Surrogate-model predictions for materials that may not exist (not simulated directly)

Calculations on amorphous GeAsTeSe (atomic ratio Ge:As:Te:Se = 11:14:25:50) with ML-r²SCAN+D3 (remark: a learned potential made the glass) yield a predicted band gap excluding tail states of 1.40 eV.